* RbLiHfF<sub>6</sub> (P-31c, no. 163): ML-r2SCAN meta-GGA electron effective mass m* 0.64 mₑ
* Cs<sub>2</sub>F (P6<sub>3</sub>/mmc, no. 194), (0001)-oriented surface: ML-r2SCAN+rVV10 E<sub>surf</sub> 0.12 J m-2
* Ag2TaAsO6 (R-3): ML-r2SCAN+rVV10 estimated electronic band gap 2.05 eV
* non-crystalline Si-La-Al-O (cation ratio Si:La:Al = 53:40:7): ML-r2SCAN+rVV10 (remark: a learned potential made the glass) volumetric mass density 4.26 g/cm³